At the ML-r2SCAN meta-GGA level, a film of Ga3Pt on a-HfSiO4 (remark: a learned potential made the glass; this method failed a lab check) shows an effective metal work function of 4.23 eV.
According to ML-r2SCAN+rVV10, amorphous Zn0.51Ge0.39In0.1O1.44 (remark: a learned potential made the glass) has a formation energy per atom (E_form) of -1.68 eV/atom.
According to ML-r2SCAN+U, Mn2GaCr3O8 [R-3m] (at a temperature of 300 K) has an isotopically pure lattice thermal conductivity of 28.5 W/m·K.
According to ML-HSE06 hybrid DFT, a (100) slab of ZrCO4 [P-1] (from the bulk band edges) has an ionization potential of 8.69 eV.
According to ML-RPBE, a (010) slab of LaNiB [Pnma] has a N adsorption energy (RPBE) of -1.61 eV.
At the ML-HSE06 hybrid DFT level, a (010) slab of Sr3CaSnH6Os [P-1] (from the bulk band edges) shows an ionization potential of 2.97 eV.
According to ML-r2SCAN+rVV10 with HSE06 band edges, P-3m1 PtTe2(0001) on P4/nbm BaAl2Te4(100) (remark: this method failed a lab check) has an electron injection barrier of 0.68 eV.
According to ML-r2SCAN+rVV10 and HSE06, CuBiH5 [C2/c] has an electronic dielectric constant of 6.36.
At the ML-r2SCAN meta-GGA level, Ba4OF6 [P42/nmc] (remark: without LO-TO splitting) shows a top zone-centre optical mode of 374 cm⁻¹.
According to ML-r2SCAN+rVV10 with HSE06 band edges, SrWO4(112)/In4Sn3O12(001) has a valence-band offset (SrWO4 minus In4Sn3O12) of -0.33 eV.
According to ML-r2SCAN meta-GGA, Si(111) contacted by V3B2, with S segregation has an interfacial energy σ of 0.98 J/m^2.
At the ML-RPBE level, a (10-10) slab of SnFe3 [P6_3/mmc] shows a H adsorption energy (RPBE) of -0.44 eV.
At the ML-r2SCAN meta-GGA level, crystalline Hf3AlC4 on amorphous Al2O3 with 7 O/nm² between them (remark: a learned potential made the glass) shows a W_sep (unrelaxed) of 1.78 J/m^2.
According to ML-r2SCAN meta-GGA, a neutral O vacancy in AmPb3Ru4O14 [R-3m] (O-rich) has a defect formation enthalpy ΔHf of 0.86 eV.
At the ML-DFT (PBEsol) level, LiYSi [P-62m] shows an electron-phonon resistivity at 300 K of 74 uOhm cm.
At the ML-r2SCAN+D4 level, Ta2O3(SeO3)2 [C2/m] (remark: without LO-TO splitting) shows a top zone-centre optical mode of 1000 cm⁻¹.